A fitted model's guesses for real and hypothetical materials.

Formula; Symmetry; Case; Theory; Remark; Result
CoMnCr4O8; F-43m; neutral Co vacancy, Co-rich; ML-r2SCAN+U; -; defect formation energy 2.97 eV
B0.51Hf0.49O0.749N0.664 glass; -; -; ML-r2SCAN+rVV10; a learned potential made the glass; formation energy -2.23 eV/atom
Nd2CuAuO4; C2; -; ML-DFT (r2SCAN); -; electronic permittivity 5.80
Si60C32Nb8 glass (2.201 g/cc); -; -; ML-r2SCAN+rVV10; a learned potential made the glass; formation energy 0.26 eV/atom
amorphous Sb60W8Lu16Si16; -; -; ML-r2SCAN with HSE06's shift; "a learned potential made the glass; this method failed a lab check"; predicted Tauc gap 0.99 eV
Ga2Ir2La (100) surface; P4/nmm; -; ML-DFT (r2SCAN); -; surface energy 1.45 J/m2
amorphous As42Al37Sr21 oxide; -; -; an ML model of a learned potential; -; density 3.59 g/cm³
Ta2Be2Fe2Co2Si4Sn; Cc; -; ML-DFT (r2SCAN); -; mean electron mass 1.56 m_e
PdSe2; I4/mcm; (110) surface; ML-RPBE; -; adsorption energy of CO by RPBE -0.44 eV
HfScRh6; P-62m; -; ML-DFT (r2SCAN); -; bulk modulus 219 GPa
V6Ba9Te16Se8; Pnma; vanadium vacancy; ML-r2SCAN with HSE06 band edges; further charges may be stable; transition level above valence band (0/-1) 0.70 eV
1L-MoSe2 on a PdTe2 electrode; -; -; ML-r2SCAN+rVV10 with HSE06 band edges; this method failed a lab check; electron barrier 0.92 eV
CoAl(110)/Y2Si2O7(110); -; -; ML-r2SCAN+rVV10; this method failed a lab check; work of separation 1.04 J/m²
Ni4Mg3Sc; P4/mmm; -; ML-DFT (r2SCAN); -; phonon-limited resistivity at 300 K 7.2 μΩ cm
Ge44Sb30Te26 glass; -; -; ML-DFT (r2SCAN); a learned potential made the glass; static dielectric constant 33.9
Ru2CaB2C (112) surface; I4/mmm; -; an ML model of the study of adsorption in HSE06 (starting from r2SCAN's structures); -; adsorption energy of F by HSE06 -1.53 eV
NaKSb2O4; C2; -; ML-DFT (r2SCAN); -; mean electron mass 0.76 m_e
crystalline Ru3Sr on a HfSiO4 substrate; -; -; ML-DFT (r2SCAN); "a learned potential made the glass; this method failed a lab check"; effective work function 3.73 eV
amorphous Ge18Ga7Te34Se41; -; -; ML-r2SCAN+D3; a learned potential made the glass; formation energy -0.12 eV/atom
NaOsO2F2; P21/c; (10-2) surface, from the bulk band edges; ML-hybrid DFT (HSE06); -; ionization energy 7.04 eV
LaFrF4; Pnma; -; ML-DFT (r2SCAN); -; electronic permittivity 2.54
Bi2Te3; C2/m; interstitial H, in the growth environment that most promotes this defect; ML-r2SCAN+rVV10 with HSE06 band edges; further charges may be stable; formation energy with Fermi level in mid gap 1.14 eV
Ir3PdSr2; Pmm2; -; ML-DFT (r2SCAN); -; energy of formation -0.35 eV/atom
WCaBa2O6; I4/m; substitutional vanadium impurity at the W site, in the growth environment that most promotes this defect; ML-r2SCAN with HSE06 band edges; further charges may be stable; formation energy with Fermi level in mid gap 0.81 eV